Formula  Space group  System  Theory  Remark  Result
β-Ga1.75In0.25O3/β-Al1.25In0.5Ga0.25O3, coherently strained to (001)-oriented β-Al1.25In0.25Ga0.5O3  -  -  an ML model of a dielectric-dependent hybrid + SOC  this method failed a lab check  hole barrier from β-In0.25Ga1.75O3 into β-Al1.25In0.5Ga0.25O3 0.10 eV
amorphous Si42Al33Y16Mg9 oxynitride with 37% N  -  -  an ML model of a learned potential  -  mass density (ρ) 3.32 g/cm^3
In (101) bonded to AlF3 (10−10)  -  -  ML-r²SCAN+rVV10  this method failed a lab check  work of separation 0.19 J m⁻²
amorphous indium tungsten tin oxide (In0.69W0.27Sn0.04O1.925)  -  -  ML-r²SCAN  a learned potential made the glass  static dielectric constant ε0 15.9
K2HgCl4·H2O (101)  Pbam, orthorhombic  from the bulk band edges  ML-HSE06  -  ionization potential 7.11 eV
HfNi2Ga/CdSe (10-10) Schottky junction  -  -  ML-r²SCAN  -  interface energy 0.11 J m⁻²
Ba2CrTaO6  Fm-3m, cubic  -  ML-r²SCAN+U  -  effective mass of holes 3.3 m_0
YSc3O6  Ia-3, cubic  Nb substitutional on Y, under the most favorable growth conditions for the defect  ML-r²SCAN with HSE06 band edges  further charges may be stable  formation energy with the Fermi level at midgap -1.41 eV
La2PdS5  Pmc21  -  ML-r²SCAN+rVV10  -  CBM effective mass 0.64 m_0
SrCu3Mg9  P4/m, tetragonal  -  ML-r²SCAN  -  formation enthalpy -0.05 eV per atom
amorphous Fe-Nb-B (19 at.% Nb and 12 at.% B, balance Fe)  -  -  ML-r²SCAN  a learned potential made the glass  mass density (ρ) 7.79 g/cm^3
hexagonal CuAlO2 (11-20)/rhombohedral BiAlO3 (11-20) heterojunction  -  -  ML-r²SCAN+rVV10 with HSE06 band edges  -  hole barrier from CuAlO2 into BiAlO3 1.55 eV
Zn2AuScO4  P-3m1  interstitial H  ML-HSE06  further charges may be stable  (0/+) charge transition level above the VBM 1.89 eV
tetragonal Mo3B2 (100)/cubic InP (100) junction, lattice match 2  -  -  ML-r²SCAN+rVV10  this method failed a lab check  work of separation 3.60 J m⁻²
MgVAs2O7  P2_1/c, monoclinic  -  ML-r²SCAN+U  -  CBM effective mass 12.5 m_0
Rb3CaGe2Cl9  P-3m1, trigonal  -  ML-r²SCAN+U+rVV10  -  CBM effective mass 0.56 m_0